Output of a DFT surrogate for known or invented materials (not first-principles results)

Crystal  Symmetry  System  Method  Remark  Result
InAs  P63mc, hexagonal  Mg substitutional on In (Mg_In)  ML-HSE06  further charges may be stable  (0/1−) thermodynamic transition level above the valence band edge 0.04 eV
amorphous 70.1SiO2–20.8Al2O3–9.1Y2O3 (mol%)  -  -  ML-r2SCAN  a learned potential made the glass  estimated band gap (tail states included) 4.63 eV
La9Ce3PrEr3  R-3m, rhombohedral  -  ML-r2SCAN  -  incompressibility 27.7 GPa
InScN2  P-4m2, tetragonal  -  ML-r2SCAN  -  formation enthalpy -0.97 eV atom⁻¹
R-3m Sb2Te2Se(0001) on Pa-3 FeS2(100)  -  -  ML-r2SCAN+rVV10 with HSE06 band edges  -  valence band offset ΔE_v (positive if lower in FeS2) 1.27 eV
Cd2Mg(PO4)2  C2/m, monoclinic  -  ML-HSE06  -  ε_inf 2.87
CsNa2Cr9O15  C2/m, monoclinic  -  ML-r2SCAN+U  -  estimated band gap E_g 2.39 eV
film of ZrSi on a-SiO2  -  -  ML-r2SCAN  a learned potential made the glass; this method failed a lab check  effective work function 3.78 eV